Rough figures, taken from calculations and perturbed at random

Within approximate HSE, Cuᵢ–Al(Hf) in monoclinic HfO₂ (P2₁/c, monoclinic) is found to have a pairing energy for (Al(Hf)–Cuᵢ)⁺¹ formed from Al(Hf)⁻¹ + Cuᵢ⁺² (energy cost of separating the pair) of 1.8 eV.
Within approximate HSE, Mg(Si)–As(Si) in α-quartz SiO₂ (P3₂21, trigonal) (remark: As_Si–Mg_Si(-3) has rearranged away from the named sites; the host may rearrange around As_Si–Mg_Si(-3); As_Si–Mg_Si(-3) may not be converged) is found to have a (−3/−1) thermodynamic transition level above the valence band edge of 6.18 eV.
Within approximate HSE, S(O)–Ge(Ga) in beta-Ga₂O₃ (remark: Ge_Ga–S_O(+5) may not be converged; the host may rearrange around Ge_Ga–S_O(+5)) is found to have a (+3/+5) thermodynamic transition level below the conduction band edge of 2.98 eV.
Within approximate HSE, V(Si)–Ti(Si) in 4H-SiC (P6₃mc, hexagonal) (remark: Ti_Si–v_Si(-1) can rearrange into a lower defect; Ti_Si–v_Si can rearrange into a lower defect) is found to have a (−2/−1) thermodynamic transition level above the valence band edge of 2.26 eV.
Within approximate HSE, Ti(Al)–Mg(Al) in sapphire (Al₂O₃) is found to have a pairing energy for (Mg(Al)–Ti(Al))⁻² formed from Mg(Al)⁻¹ + Ti(Al)⁻¹ (energy cost of separating the pair) of -0.45 eV.
Within approximate HSE, Te(Si)–Ge(Si) in Si is found to have a (+1/+2) thermodynamic transition level above the valence band edge of 0.88 eV.
Within approximate HSE, S(P)–Cd(Ga) in GaP is found to have a pairing energy for neutral defects (energy cost of separating the pair) of 3.2 eV.
Within approximate HSE, Sb(Sn)–N(O) in rutile SnO₂ is found to have a pairing energy for Fermi level in the middle of the gap (energy cost of separating the pair) of 0.01 eV.